Estimates, from a fitted model

For each compound: ML-estimated bulk modulus B [GPa]; ML-estimated highest phonon frequency [cm-1]; ML-estimated Debye temperature θ_D [K]
Mn3GeC2, 175 682 538
Cr₂VTaO₈, 127 907 531
Ni₄ErSb₂, 131 259 296
Mn4N0.76O0.04, 140 595 469
Lu₂S₂O₇, 87 1055 330
Zr₃Ge₄Pt₄, 185 268 307
Al₀.₁Ga₀.₉PO₄, 40.1 1195 414
Al0.99B0.01H3, 40.3 1994 743
SnNi₂Sr, 62 233 242
FeSc₂Si₂, 116 404 510
ScNO, 168 988 614
Ba₀.₉₂Ni₄Sb₉.₂₂Sn₂.₇₈ (Im3̄, No. 204), 78 216 256
CaGe₃Ir (I4mm, No. 107), 97 268 250
N₀.₈Cl₀.₂, 5.9 1841 164
P₃H, 12.9 1898 277
H₀.₄₆V₀.₉₉P₀.₀₁O₂, 149 1476 573